{"formula": "H6C10IN6ClO6", "sg": "P-1", "xc": "ML-r²SCAN+rVV10", "mean electron effective mass [electron masses]": 7.8}
{"formula": "ScNiKCl₆", "sg": "P312, trigonal", "xc": "ML-r²SCAN+rVV10", "mean electron effective mass [electron masses]": 22.1}
{"formula": "Ru₁₁PdO₄₈", "sg": "C2, monoclinic", "xc": "ML-r²SCAN+rVV10", "mean electron effective mass [electron masses]": 17.1}
{"formula": "UAgSmO₅", "sg": "P1̄, triclinic", "xc": "ML-r²SCAN+rVV10", "mean electron effective mass [electron masses]": 19.2}
{"formula": "MnSb2O6Te", "sg": "C2/c", "xc": "ML-r²SCAN+U", "mean electron effective mass [electron masses]": 1.29}
{"formula": "C₁₈H₁₆MnN₅O₄", "sg": "Cmc2₁, orthorhombic", "xc": "ML-r²SCAN+rVV10", "mean electron effective mass [electron masses]": 13.1}
{"formula": "La₃Sr₂S₄O₄", "sg": "P1̄, triclinic", "xc": "ML-r²SCAN+U", "mean electron effective mass [electron masses]": 1.39}
{"formula": "HAlO₂", "sg": "P2₁/c, monoclinic", "xc": "ML-r²SCAN+rVV10", "mean electron effective mass [electron masses]": 0.43}
{"formula": "AgK₄Cl₆", "sg": "P4/mnc, tetragonal", "xc": "ML-r²SCAN+rVV10", "mean electron effective mass [electron masses]": 2.9}
{"formula": "GaAgGeO₄", "sg": "Pnma, orthorhombic", "case": "carriers: electrons", "xc": "ML-HSE06 with spin-orbit coupling where it matters", "mean electron effective mass [electron masses]": 0.31}
{"formula": "BaCaF₆", "sg": "R3̄, rhombohedral", "xc": "ML-r²SCAN+U", "mean electron effective mass [electron masses]": 16.5}
{"formula": "C₁₃H₁₄Br₂N₂Sn", "sg": "P2₁/m, monoclinic", "xc": "ML-r²SCAN+rVV10", "mean electron effective mass [electron masses]": 3.8}
{"formula": "Pu₃Y₅La₂Rb₄Cs₆Se₂₀", "sg": "P1, triclinic", "xc": "ML-r²SCAN+rVV10", "mean electron effective mass [electron masses]": 19.2}
{"formula": "ScCrO₃", "sg": "P2₁/c, monoclinic", "xc": "ML-r²SCAN+U", "mean electron effective mass [electron masses]": 3.4}
{"formula": "CaGa2Nd2O7", "sg": "R32", "xc": "ML-HSE06 with spin-orbit coupling where it matters, over all directions", "mean electron effective mass [electron masses]": 0.46}
{"formula": "SnGe₂S₃", "sg": "Pnma, orthorhombic", "xc": "ML-r2SCAN meta-GGA", "mean electron effective mass [electron masses]": 0.40}
{"formula": "Ba6Bi2TeO12", "sg": "R3", "xc": "ML-r2SCAN meta-GGA", "mean electron effective mass [electron masses]": 1.25}
{"formula": "RbGe3As3", "sg": "Pnma", "xc": "ML-r2SCAN meta-GGA", "mean electron effective mass [electron masses]": 0.38}
{"formula": "Tl2IClO2", "sg": "Pnma", "xc": "ML-r²SCAN+rVV10", "mean electron effective mass [electron masses]": 0.52}
{"formula": "U₂Rb₂N₅", "sg": "Cmce, orthorhombic", "xc": "ML-r²SCAN+rVV10", "mean electron effective mass [electron masses]": 5.7}
{"formula": "Cd₁₂Be₆Mg₃Te₅S₁₆", "sg": "P3m1, trigonal", "xc": "ML-r²SCAN+rVV10", "mean electron effective mass [electron masses]": 0.242}
{"formula": "Ca2PbCl6", "sg": "P-1", "xc": "ML-r²SCAN+rVV10", "mean electron effective mass [electron masses]": 1.30}
{"formula": "CuAsF₅", "sg": "C2/c, monoclinic", "xc": "ML-r2SCAN meta-GGA", "mean electron effective mass [electron masses]": 13.4}
{"formula": "C₇Na₇MgNO₆", "sg": "C2/c, monoclinic", "xc": "ML-r²SCAN+rVV10", "mean electron effective mass [electron masses]": 2.44}